Crystal; Symmetry; System; Functional; Remark; Result
AuSbS2; C2/c, No. 15; antimony-on-sulfur antisite (Sb_S); ML-r²SCAN+rVV10 with HSE06 band edges; further charges may be stable; transition level above valence band (0/-1) 0.72 eV
Ca9O2B4; P-31m; (0001) surface; ML-r2SCAN meta-GGA; -; work function 3.37 eV